Calculated results with some random noise added

beta-Ga2O3 (C2/m), Ge on Ga's site next to interstitial H | approximate HSE06 | binding energy for $\mathrm{Ge_{Ga}}^{+1}$ + $\mathrm{H_{i}}^{+1}$ + 2 e⁻ -> ($\mathrm{Ge_{Ga}}$-$\mathrm{H_{i}}$)$^{0}$ (positive = bound) 0.53 eV
α-GaN, arsenic at the nitrogen position complexed with a gallium self-interstitial | approximate HSE06 | transition level (+1/+3) below E$_{c}$ 1.16 eV